Wherever a method is named below, the value is a machine-learned estimate of what it would give, not a calculation or measurement. Some random noise has been added.

With the surrogate HSE06 functional, the pair binding energy (neutral charge states, negative if unbound) for As on the Ge sublattice directly beside an extra W atom between lattice sites in SiGe works out to about 0.36 eV.
The short answer is that the surrogate HSE06 neutral-interstitial binding energy for the complex formed when the W_i defect joins the B3V complex in germanium is 5.0 eV.
For substitutional Al on the Ge site immediately neighbouring Bi at a site normally held by Ge in germanium, the surrogate HSE06 neutral complex binding energy is about 1.56 eV.
Density functional theory with surrogate HSE06 puts the binding energy (energy released when two neutral defects form a neutral pair) for the 1NN complex of an extra Cr atom between lattice sites with substitutional Re on the Si site in SiGe at 1.99 eV.
Going by surrogate HSE06, the neutral-pair binding energy for the nearest-neighbour configuration of a single N atom replacing Ge and one vanadium atom in an interstitial position in SiGe should be 2.38 eV.
